Estimates, from a fitted model

# ML-estimated static permittivity; ML-estimated coefficient of thermal expansion [10⁻⁶ K⁻¹]
SrZnH4O4: 9, 15.8
K2VH5O6 (No. 14): 6.5, 26.4
La5MgTiFeO12: 26, 9.3
K3FeF7: 6.7, 25.7
CoSeMoO6 (No. 18): 11, 15.5
Na0.8K0.2F: 5.3, 32.7
Y2GdCoO6: 15, 10.1
Be0.22Mg0.78O: 10, 10.7
Nd6In4Se15: 21, 13.1
LuHTe: 17, 13.3
Hf0.75Si0.25PbO3: 60, 6.6
Ba3SrGe2O8: 15, 13.5
In1.98Lu0.02O3: 11, 8.4
Ca9Mg3Hg3Cl2O14: 12, 13.5
AgBr0.5Cl0.5: 11, 32.4
BaCaC1.8N0.2O6: 9, 19.9